C2Se (Cm, monoclinic) was studied in ML-r2SCAN + SOC, where its valence spin splitting equals 1.4 meV.
Within ML-DFT (r2SCAN), SrPdAg6 (P4/mmm) is found to have an interband ε2 (2 eV) of 7.
SnO2(100) (P4_2/mnm)/Ca2GeO4(100) (Pnma) was studied in ML-r2SCAN+rVV10 with HSE06 band edges, where its conduction offset (film less substrate) equals -3.7 eV.
CaB2Se4 (Cccm) was studied in ML-r2SCAN and r2SCAN+rVV10, where its ionic permittivity equals 3.1.